Machine-learning estimates, not calculations

hexagonal Dy(0001)/orthorhombic NiSi(111) junction by ML-predicted r2SCAN+rVV10 => interface separation energy 3.78 J m-2
Au(111) bonded to α-cristobalite-type SiO2(101) by ML-predicted r2SCAN+rVV10 (remark: this method failed a lab check: a work of adhesion's change between two substrates) => work of interfacial separation per unit area 0.34 J m-2
orthorhombic TiB(001)/hexagonal YCu5(0001) junction by ML-predicted r2SCAN+rVV10 => interface separation energy 3.65 J m-2
hexagonal Ti5Si3(0001)/hexagonal Pr(0001) junction by ML-predicted r2SCAN+rVV10 => interface separation energy 2.64 J m-2